Output of a DFT surrogate (not simulated directly).

ScN (31-1) [C2/m, #12], from the bulk band edges | ML-r²SCAN | ionization potential: 3.71 eV
RaGeF [R-3m], at 300 K | ML-r²SCAN | isotopically pure κ_ph: 4.6 W m-1 K-1
glassy Si31.7Mg2.4O65.9 | ML-HSE06 (remark: a learned potential made the glass) | estimated band gap including tail states: 6.00 eV
Ba2OI2 [F-43m, #216], T = 300 K | ML-r²SCAN | isotopically pure κ_ph: 1.16 W m-1 K-1
film of cubic TiPtGe(100) on half-Heusler YNiSb(110) | ML-r²SCAN+rVV10 (remark: this method failed a lab check) | work per unit area to separate the interface into two free surfaces: 2.70 J/m^2
Al8ZnRh2 [C2/m, #12] | ML-r²SCAN | bulk elastic modulus: 122 GPa
Hg0.375Zn0.625Te/CdS0.375Te0.625 on CdTe(001) | ML-HSE06 + spin-orbit coupling (remark: this method failed a lab check) | valence-band offset (first layer minus the second layer): 0.41 eV
Hf2Ni/CdZnTe2(001) | ML-r²SCAN | specific interface energy γ_i: 0.28 J/m^2
VSb2/α-Ga2O3(0001) | ML-r²SCAN with HSE06 band edges (remark: this method failed a lab check) | n-type SBH: 1.48 eV
Cu23Fe7Nb3Se34 [P2/c, #13] | ML-r²SCAN (remark: without LO-TO splitting) | highest optical phonon frequency at Γ: 309 cm-1
Mn2Mg3Si [P-62m, #189] | ML-r²SCAN | free-carrier plasma frequency: 2.78 eV
MnBePb2S6 [R3, #146] | ML-HSE06 | estimated VBM–CBM gap: 0.14 eV
glassy Si27Hf3.3Zr3O66.7 | ML-r²SCAN+rVV10 (remark: a learned potential made the glass) | Young's modulus (Y): 68 GPa
Al2AsP [P-4m2], interstitial Mg | an ML model of the study of a defect (r²SCAN, against HSE06's band edges) (remark: further charges may be stable) | mid-gap defect formation energy in the most favourable chemical-potential limit: 1.41 eV
hexagonal Hf(0001) contact on cubic C(100) | ML-r²SCAN+rVV10 with HSE06 band edges (remark: this method failed a lab check) | n-type SBH: 4.12 eV
Ca5Ag3/Si(100), with Er segregated at the interface | ML-r²SCAN with HSE06 band edges (remark: this method failed a lab check; 4f levels left out) | n-type SBH: 0.18 eV
single-layer GaTe/As(01-12) interface | ML-r²SCAN+rVV10 | energy per unit area to separate the interface into unrelaxed slabs: 0.28 J/m^2
Hf2MgN3 [Immm, #71] | ML-r²SCAN | orientation-averaged linear expansion coefficient α(300 K): 7.3 ppm/°C
Sc4Bi3Pd [Cmmm], (201) surface | ML-r²SCAN | WF: 3.88 eV
PuAgCa2O6 [C2/m, #12] | ML-r²SCAN | CBM effective mass: 5.1 m_0
In5AsP4 [P4/mbm, #127], neutral V_As, As-rich growth conditions | ML-r²SCAN+rVV10 | defect formation enthalpy ΔH_f: 1.69 eV
hexagonal BeO(10-10)/δ-ZnCl2(010) heterostructure | ML-r²SCAN+rVV10 with HSE06 band edges | valence-band offset (film minus the substrate): -0.45 eV
Zr9Ni2Sr [P6/mmm, #191] | ML-r²SCAN | free-carrier plasma frequency: 2.40 eV
AlN(10−10) (wurtzite type) with a Ni(001) overlayer | ML-r²SCAN+rVV10 with HSE06 band edges | n-type SBH: 3.22 eV